{"compound": "Y3Cu4Ge2Si2", "space_group": "Immm", "method": "ML-DFT (r2SCAN)", "bulk modulus [GPa]": 111}